Surrogate-model predictions

Mo2C(101)/ZrCl2(0001); estimated r²SCAN+rVV10 (remark: this method failed a lab check: work of separation); work of separation (WoS): 0.5 J/m^2
MgAu(100)/Ag2F(10-10); estimated r²SCAN+rVV10; work of separation (WoS): 2.9 J/m^2
Co(0001) on ZrSi(111) (FeB structure); estimated r²SCAN+rVV10 (remark: this method has passed no lab check, and failed one on pairs that react); interfacial cleavage energy: 3.5 J/m^2
AuZn(110)/NiSi(001); estimated r²SCAN+rVV10; work of separation (WoS): 2.6 J/m^2
Fe3Si(110)/α-W(110); estimated r²SCAN+rVV10; work of separation (WoS): 5 J/m^2
HfW2(100)/MnAl(001); estimated r²SCAN+rVV10; work of separation (WoS): 4.8 J/m^2
A15 W(100)/NdPdBi(100); estimated r²SCAN+rVV10 (remark: this method failed a lab check: work of separation); work of separation (WoS): 3.2 J/m^2
Fe3O4(110)/Co2FeAl(110); estimated r²SCAN+rVV10; work of separation (WoS): 2.6 J/m^2
Cr3Si(110)/YF3(010); estimated r²SCAN+rVV10 (remark: this method failed a lab check: work of separation); work of separation (WoS): 1.2 J/m^2
TiTc(100)/Cu2O(111); estimated r²SCAN+rVV10 (remark: this method failed a lab check: work of separation); work of separation (WoS): 3.4 J/m^2
Fm-3m ThN(100) on Cmmm Nb5B6(010); estimated r²SCAN+rVV10; work of separation (WoS): 2.5 J/m^2
RhSi(100)/Ni2In3(01-11); estimated r²SCAN+rVV10; work of separation (WoS): 2.2 J/m^2